ML-HSE06+SOC predicts that InAs/In0.125Al0.4375Ga0.4375Sb on GaSb(001) (remark: this method failed a lab check) has a valence band step from In0.125Al0.4375Ga0.4375Sb to InAs of -0.5 eV. ML-DFT (r2SCAN) predicts that ZnO (10-10) contacted by Ca has an interface energy of -6.3 J m-2. ML-DFT (r2SCAN) gives TiFeNi14 (space group C222) a bare plasma frequency ω_pl of 3.9 eV. ML-DFT (r2SCAN) predicts that Y3Au3IrZnCu (space group P-6) has a shear modulus of elasticity of 33 GPa. ML-DFT (r2SCAN) gives a (1 0 1)-oriented TiFe6Ag surface (space group P4/mmm) a work function Φ of 4.0 eV. ML-DFT (r2SCAN) gives InSiP3 (space group Pnma) (remark: without LO-TO splitting) a maximum zone-center phonon frequency (no LO-TO splitting) of 501 1/cm. ML-hybrid DFT (HSE06) gives O vacancy in Ba8Sr4Pt5O22 (space group C2221) (remark: further charges may be stable) a transition level ε(1+/0) measured from the VBM of 1.0 eV. ML-DFT (r2SCAN) gives Tl3PbAl7S13 (space group R3c) an ε_∞ (r2SCAN) of 4.9. ML-r2SCAN+U gives ScMn2CrIn2O8 (space group P-1) a conduction-band effective mass of 0.5 mₑ. ML-r2SCAN with HSE06 band edges gives interstitial Li in Cu2SiSe3 (space group Cc) (in the growth that favours it most) (remark: further charges may be stable) a formation energy (E_F = E_g/2) of 1.2 eV. ML-r2SCAN+rVV10 predicts that the (10-10) surface of SrLi2GeS4 (space group P3221) has a valence band maximum below the vacuum level of 5.3 eV. ML-DFT (r2SCAN) gives La2Rh2Sb (space group Pmm2) a predicted band gap of 0.0 eV. ML-r2SCAN+rVV10 predicts that Sb0.09Te0.48S0.43 glass (remark: a learned potential made the glass) has a density ρ of 4.6 g/cm^3. ML-r2SCAN with hybrid band edges gives InP covered by a-Al0.8Y0.2O1.29N0.14 (remark: a learned potential made the glass; this method failed a lab check) a CBO (Al0.8Y0.2O1.29N0.14 relative to InP) of 2.7 eV. ML-r2SCAN+rVV10 predicts that P4/mcc NbTe4 (110) grown on P-42_1c Pd4S (001) (remark: this method failed a lab check) has an ideal work of separation (W_sep) of 2.1 J m-2. ML-DFT (r2SCAN) predicts that Ti in dilute solid solution in tantalum metal (space group Im-3m) has a ΔH_sol (elemental solute reference) of 0.3 eV. an ML model of the study of adsorption in HSE06 (starting from r2SCAN's structures) predicts that a (01-12)-oriented CoAu7Bi4Ga12 surface (space group R-3) has a CO adsorption energy (HSE06) of -1.0 eV. ML-DFT (r2SCAN) predicts that Ba14La2Al21Ga3Si16 (space group I4/mmm) (remark: without LO-TO splitting) has a maximum zone-center phonon frequency (no LO-TO splitting) of 421 1/cm. ML-RPBE predicts that a (1 2 1)-oriented Ti3Ta3Pt2 surface (space group Pmm2) has a H2O adsorption energy (RPBE) of -0.9 eV. ML-r2SCAN+U predicts that Li3Ta4Cu9O16 (space group P31m) has a bulk modulus of 106 GPa. ML-DFT (r2SCAN) gives Os on InGaAs2(001) an interface energy of 1.8 J m-2. ML-DFT (r2SCAN) gives NaCdCl3 (space group Pnma) a bulk modulus of 29 GPa. ML-DFT (r2SCAN) predicts that GdRh4Ga (space group F-43m) has a formation energy per atom of -0.5 eV per atom. ML-r2SCAN+rVV10 predicts that CuCoAuSe3 (space group P-3m1) has a formation energy per atom of -0.2 eV per atom. ML-DFT (r2SCAN) predicts that W2Os2N (space group R-3m) has a predicted band gap of 0.0 eV. ML-DFT (r2SCAN) predicts that Ir2Te (space group P6_3/mmc) has a ħω_p (r²SCAN) of 4.7 eV. ML-r2SCAN+rVV10 with HSE06 band edges gives a P-3m1 SrMg2Sb2 (0001)/Fd-3m Si (110) heterostructure, fit 3 a valence band step from Si to SrMg2Sb2 of 0.0 eV. ML-r2SCAN with HSE06 band edges gives Mg substituting for Ga (Mg_Ga) in Bi25GaO39 (space group P1) (growth conditions giving the lowest defect formation energy) (remark: further charges may be stable) a formation energy (E_F = E_g/2) of 0.4 eV. ML-DFT (r2SCAN) gives Hf5ZnIn3Pd4 (space group P4/mmm) a bulk modulus of 130 GPa. ML-DFT (r2SCAN) predicts that the a-SiO2/a-HfO2 heterostructure with a ternary oxide interlayer of 50 cation% Rb and 50 cation% Tb (remark: a learned potential made the glass; this method failed a lab check; the HfO2 is largely crystalline) has a V_th shift of -1.21 V. ML-r2SCAN+rVV10 predicts that MgBe3Zn6Hg2Te12 (space group P212121) has a hole mass of 0.6 mₑ. an ML model of the study of a defect (r2SCAN, against HSE06's band edges, with one trapped carrier's self-interaction removed) gives C substituting for P (C_P) in Ag3Sc(PO4)2 (space group C2/m) (remark: further charges may be stable) a ΔH_f of the defect at E_F = E_VBM + E_g/2 in its most favorable growth limit of 2.0 eV.